Calculated results with some random noise added

approximate HSE06 run on Si-I, complex of a Sn atom occupying a Si site and a N_i interstitial finished: reaction energy gain for Sn_Si(0) + N_i(-1) → Sn_Si–N_i(-1) = 0.05 eV
approximate HSE06 run on wurtzite AlN, Ga_Al-Zr_Al pair finished: charge-conserving binding energy for Ga_Al(0) + Zr_Al(+1) → Ga_Al–Zr_Al(+1) = -0.07 eV
approximate HSE06 run on monoclinic ZrO2, Cl on the O sublattice and N on the O sublattice on neighbouring sites finished: binding energy (positive if they attract) (Fermi level at mid-gap) = 0.49 eV
approximate HSE06 run on BN in F-43m, B monovacancy and the N vacancy on neighbouring sites (remark: v_N can rearrange into a lower defect) finished: binding energy when E_F lies at mid-gap = 3.43 eV
approximate HSE06 run on HfZrO4 in Pc, Ga substituting for Hf paired with a Sc_Hf substitution, an ordered alloy (remark: the host may rearrange around Ga_Hf–Sc_Hf(+1); a lower state of Ga_Hf–Sc_Hf(+1) may be missing; the host may rearrange around Ga_Hf(+1)) finished: binding energy associated with Ga_Hf(+1) + Sc_Hf(0) → Ga_Hf–Sc_Hf(+1) = 1.16 eV
approximate HSE06 run on α-GaN, As_N-In_Ga complex finished: binding energy associated with As_N(0) + In_Ga(0) → As_N–In_Ga(0) = -0.67 eV
approximate HSE06 run on 4H-SiC, B on C's site next to a vacancy of Si (remark: B_C–v_Si(0) can rearrange into a lower defect; B_C–v_Si can rearrange into a lower defect; v_Si can rearrange into a lower defect) finished: E_B (neutral) = 1.71 eV
approximate HSE06 run on α-Al2O3, extra H atom between lattice sites as a nearest neighbour of interstitial O finished: defect-pair binding energy for H_i(+1) + O_i(0) → H_i–O_i(+1) = 0.39 eV
approximate HSE06 run on alpha-quartz SiO2 in P3221, nearest-neighbour pair of an interstitial F atom and C occupying one Si site (remark: C_Si–F_i can rearrange into a lower defect; F_i can rearrange into a lower defect) finished: complex binding energy for total charge -2 = -0.19 eV
approximate HSE06 run on zinc-blende GaP in F-43m, O at a P site next to a V_Ga vacancy (remark: v_Ga can rearrange into a lower defect) finished: binding energy (positive if they attract) (O_P(+1) + v_Ga(-2) → O_P–v_Ga(-1)) = 1.97 eV
approximate HSE06 run on zinc-blende InP in F-43m, nearest-neighbor pair of a vacancy on the P site and a Cd_In substitution finished: neutral binding energy = 1.91 eV
approximate HSE06 run on β-Ga2O3, F-on-O substitution paired with H at an interstitial site at nearest-neighbour distance finished: binding energy at E_F = the conduction band's bottom = 0.53 eV
approximate HSE06 run on monoclinic HfO2, La in place of one Hf atom next to an extra, interstitial Cu atom finished: reaction energy gain for La_Hf(-1) + Cu_i(+1) → La_Hf–Cu_i(0) = 0.43 eV
approximate HSE06 run on C in Fd-3m, complex of Si on the C sublattice and Mg substituting for C at nearest-neighbour separation finished: binding energy with the Fermi level at the conduction band's bottom = -1.68 eV